Q: What does ML-r2SCAN+U give for Hf12O23 [P1] (at 300 K)?
A: The tunnelling percent of conductivity is 11.4.

Q: What does ML-r2SCAN+U give for trigonal LiSrVF$_6$ [P312, #149] (temp. 300 K)?
A: The tunnelling percent of conductivity is 19.1.

Task: estimate the ML-r²SCAN result for monoclinic OsAsSe [P2$_1$/c, #14] (temp. 300 K).
Answer: tunnelling percent of conductivity 0.1

Task: estimate the ML-r2SCAN+U result for ScCr2InO6 [Pnma] (at 300 K).
Answer: tunnelling percent of conductivity 13.1

Task: estimate the ML-r²SCAN result for triclinic Ba$_3$SrCd$_4$Sb$_4$F$_4$ [P-1, #2] (temp. 300 K).
Answer: tunnelling percent of conductivity 12.4

Task: estimate the ML-r²SCAN result for cubic Ba$_4$PbTi$_3$O$_{12}$ [Im-3m, #229] (temp. 300 K).
Answer: tunnelling percent of conductivity 22.9

Q: What does ML-r²SCAN give for monoclinic IrAs$_2$ [P2$_1$/c, #14] (temp. 300 K)?
A: The tunnelling percent of conductivity is 0.1.

Task: estimate the ML-r²SCAN result for orthorhombic TlPrF$_4$ [Pnma, #62] (temp. 300 K).
Answer: tunnelling percent of conductivity 27.6

Task: estimate the ML-r²SCAN result for Cs4Sr3Mg3PdF18 [P21] (at 300 K).
Answer: tunnelling percent of conductivity 44.2

Task: estimate the ML-r²SCAN result for MnSi6C5N2 [I-4m2] (at 300 K).
Answer: tunnelling percent of conductivity 0.4

Q: What does ML-r2SCAN+U give for rhombohedral ScMoF$_6$ [R-3, #148] (temp. 300 K)?
A: The tunnelling percent of conductivity is 8.0.

Task: estimate the ML-r²SCAN result for AlZn2O4 [C2/c] (at 300 K).
Answer: tunnelling percent of conductivity 3.2

Q: What does ML-r2SCAN+U give for orthorhombic Ta$_2$TiInFeO$_{10}$ [Cmcm, #63] (temp. 300 K)?
A: The tunnelling percent of conductivity is 12.9.

Q: What does ML-r2SCAN+U give for monoclinic BaCoP$_2$O$_7$ [P2$_1$/c, #14] (temp. 300 K)?
A: The tunnelling percent of conductivity is 19.9.

Task: estimate the ML-r2SCAN+rVV10 result for triclinic BaCa$_2$Sb$_3$AsP$_2$ [P1, #1] (temp. 300 K).
Answer: tunnelling percent of conductivity 10.8

Q: What does ML-r²SCAN give for monoclinic Sc$_2$(CN$_2$)$_3$ [C2/m, #12] (temp. 300 K)?
A: The tunnelling percent of conductivity is 4.8.